Calculated results with some random noise added

At the approximate r2SCAN level, Ar atom at an interstitial site with charge 0 in Si3N4 (β-phase) shows a hopping barrier for long-range diffusion (along [0 0 1]) of 0.05 eV.
At the approximate r2SCAN level, mobile interstitial Ta in the +2 charge state in ZnSe (zinc-blende, unpaired electrons: 3) (remark: If the spin changes on the way, to 1 unpaired electrons, the barrier in r2SCAN could be as low as 1.30 eV) shows a migration energy (in all three dimensions) of 1.56 eV.
According to approximate r2SCAN, Si on Au moving with a neighbouring V_Au in Au (fcc) has a migration barrier (in all three dimensions) of 0.43 eV.
At the approximate HSE06 level, Ge interstitial in the +4 charge state in bixbyite Y2O3 shows an activation energy for migration (in all three dimensions) of 2.47 eV.
At the approximate HSE06 level, the Mo interstitial [0] in ZnTe (zinc-blende) (remark: The search reached its limit of time before it had tried every likely hop, so a lower path is likelier than usual; At the highest saddle the closed shell isn't the lowest electronic state; If the spin changes on the way, to 4 unpaired electrons, the barrier in r2SCAN could be as low as 0.58 eV; If the spin changes on the way, to 4 unpaired electrons, the barrier in HSE06 could be as low as 0.59 eV; If the spin changes on the way, to 2 unpaired electrons, the barrier in r2SCAN in the smaller cell could be as low as 1.16 eV) shows a hopping barrier for long-range diffusion (in all three dimensions) of 1.8 eV.
At the approximate r2SCAN level, the 0 state of mobile interstitial Si in BeO (space group P63mc) (wurtzite) (remark: The test that the top is a first-order saddle didn't settle) shows a migration energy (within the (0 0 1) plane) of 0.05 eV.
According to approximate r2SCAN, interstitial Sn diffusion in GeO2 (space group P42/mnm) (rutile, charge +4) has a migration enthalpy (along [0 1 0]) of 2.25 eV.
According to approximate DFT-r2SCAN, interstitial vanadium diffusion in 4H-carborundum (space group P6₃mc) (q = +2, unpaired electrons: 3) has a migration barrier (within the (0 0 1) plane) of 3.36 eV.
According to approximate HSE06, the +3 state of the interstitial In atom in ZrO2 (monoclinic) has a migration barrier (within the (-1 0 2) plane) of 2.09 eV.
According to approximate r2SCAN, the +1 state of Br_i in InGaAs2 (ordered zinc-blende) has a migration enthalpy (within the (0 0 1) plane) of 0.88 eV.
At the approximate HSE06 level, Pt_i in charge state +2 in α-quartz SiO2 shows a long-range migration barrier (along [0 0 1]) of 1.29 eV.
At the approximate r2SCAN level, the Ti_B–V_B complex [-2] in BAs (zinc-blende) (remark: In r2SCAN, at the lowest form, the triplet lies only +0.22 eV from the closed shell before it relaxes, and it has a path only in the smaller cell) shows a migration energy (in all three dimensions) of 3.79 eV.